To the reader: each result here is what a machine-learned model estimates the named functional would give, not a calculation or measurement. Some random noise has been added.

For Pt on B's site next to Sb on N's site in BN (F-43m), the binding energy of the complex (positive if bound) for neutral defects expected from ML-HSE06 hybrid DFT is 1.28 eV.
Turning to the tungsten(110)/lanthanum aluminate (10$\bar{1}$4) (rhombohedral perovskite structure) interface with 1.2e15 atoms/cm² of nitrogen (remark: not checked against measurements), the ML-r2SCAN meta-GGA impurity-modified work of separation amounts to 0.43 J/m².
The trapping energy (energy released when the neutral cluster binds one more neutral interstitial) obtained with ML-HSE06 hybrid DFT for diamond-cubic Ge (Fd-3m) containing interstitial chromium attached to a dopant-vacancy complex of composition Mg4V is about 2.5 eV.
Q: What is the ML-HSE06 hybrid DFT E_bind (isolated defects minus complex) for neutral pair from neutral constituents for the (Li_Ge–Fe_Ge) defect complex in zinc-blende Si0.5Ge0.5 (an ordered alloy)? A: about 1.34 eV.
Question: For a film of palladium(001) on tin dioxide (110) (rutile structure) with 1.2e15 boron atoms per square centimetre at the interface (remark: this method failed a lab check: a work of adhesion's change between two substrates), what is the impurity-modified work of separation in ML-r2SCAN+rVV10? Answer: 2.0 J/m².
Our ML-HSE06 hybrid DFT estimate of the pairing energy (neutral pair from neutral constituents, positive if bound) for a pair made of an interstitial tungsten atom and an interstitial hydrogen atom in zinc-blende gallium(III) arsenide (F-43m) is 1.6 eV.
The ML-r2SCAN meta-GGA functional places the bulk-to-interface transfer energy (dopant energy at the best interface site minus that in the semiconductor) for one gallium atom in place of a host Si atom at the plane of contact between Sr$_{5}$Si$_{3}$ and SiGe(001) (remark: an idealized interface) at -0.9 eV.
In the case of the complex formed by silver substituting for silicon and aluminum substituting for germanium in zinc-blende Si0.5Ge0.5 (alloy in an ordered configuration), the E_bind (neutral defects, positive if bound) from ML-HSE06 hybrid DFT is 0.5 eV.
When a phosphorus substitutional on silicon neighboring a zirconium substitutional on germanium in zinc-blende SiGe (alloy in an ordered configuration) is treated with ML-HSE06 hybrid DFT, the binding energy (energy cost of separating the pair) for neutral pair from neutral constituents is 1.5 eV.
For the (F_O + Mo_i) complex in θ-Al2O3 (C2/m, monoclinic), the complex binding energy for neutral pair from neutral constituents (energy released on pairing) expected from ML-HSE06 hybrid DFT is 0.1 eV.
Here the interfacial work of separation (both surfaces relaxed, impurity retained by the one that binds it more strongly) for the interface between gold(001) and ruthenium monosilicide (110) (caesium chloride structure) containing hydrogen at 1 monolayer coverage (remark: not checked against measurements) is given by ML-r2SCAN meta-GGA as 0.8 J/m².
The ML-r2SCAN+rVV10 functional places the relaxed interfacial work of separation for tantalum nitride (110) (rock salt structure) covered first with a sheet density of 2.4e14 hydrogen atoms per cm² and then with chromium(110) (remark: this method has passed no lab check, and failed one on pairs that react) at 3.5 J/m².
System: one bismuth atom in place of a host Si atom at the interface that SiGe(001) forms with amorphous strontium oxide (remark: an idealized interface; a learned potential made the glass); functional: ML-r2SCAN meta-GGA; energy of segregation (dopant at the optimal interface site minus dopant in the semiconductor): about -0.4 eV.
The short answer is that the ML-HSE06 hybrid DFT binding energy (positive if they attract) (between neutral defects) for a manganese–platinum defect pair (Mnᵢ–Ptᵢ) in rutile germanium(IV) oxide is about 0.65 eV.
Here the interfacial dopant segregation energy for one tantalum atom in an interstitial position at the boundary between germanium(110) and a film of TaPd$_{2}$ (remark: an idealized interface) is given by ML-r2SCAN meta-GGA as about -3.52 eV.
Next is the Na_In–F_i complex in CuAu-I ordered InGaAs2 (alloy in an ordered configuration), where ML-HSE06 hybrid DFT puts the E_bind (neutral pair from neutral constituents, positive means attraction) at 0.71 eV.
The E_bind (neutral defects, positive if bound) for a pair made of a Sb-site vacancy and H at an interstitial site in zincblende GaSb, according to ML-HSE06 hybrid DFT, is 1.8 eV.
For a complex of one vacancy and four Be on adjoining lattice sites in diamond-cubic Ge after capturing an interstitial carbon atom, the attachment energy (one extra neutral interstitial joining a neutral cluster, positive if bound) at the ML-HSE06 hybrid DFT level of theory is 3.6 eV.
